# Values estimated by a neural network for materials that may not exist (not first-principles results)

With ML-r2SCAN+rVV10 with HSE06 band edges, we obtain for a Co2FeAl(110) (Fm-3m) contact to Cu2ZnGeTe4(001) (I-4) (remark: this method failed a lab check) an Ec − EF at the interface of 0.16 eV.